Estimated by a model fitted to DFT

cubic Pd3Sn(111)/rhombohedral Y2C(0001) junction / ML-r2SCAN+rVV10 / work of separation: 3.2 J/m²
C2/m Pt3Si(11-1) on Pm-3m BaMoO3(110) / ML-r2SCAN+rVV10 / work of separation: 1.8 J/m²
cubic NdPt2(110)/cubic La2Hf2O7(110) junction / ML-r2SCAN+rVV10 (remark: this method failed a lab check: work of separation) / work of separation: 1.3 J/m²
orthorhombic Ni3B(001)/cubic CaO(100) junction / ML-r2SCAN+rVV10 (remark: this method failed a lab check: work of separation) / work of separation: 1.6 J/m²
orthorhombic BeSiN2(010)/cubic TmN(100) junction / ML-r2SCAN+rVV10 / work of separation: 2.8 J/m²
rhombohedral LaCuO3(11-20)/tetragonal NbGa3(112) junction / ML-r2SCAN+rVV10 / work of separation: 2.7 J/m²
Pnma LaScO3(100) on Fm-3m KBr(110) / ML-r2SCAN+rVV10 / work of separation: 0.5 J/m²
hexagonal AuSn(10-10)/trigonal HfSe2(0001) junction / ML-r2SCAN+rVV10 (remark: this method failed a lab check: work of separation) / work of separation: 0.4 J/m²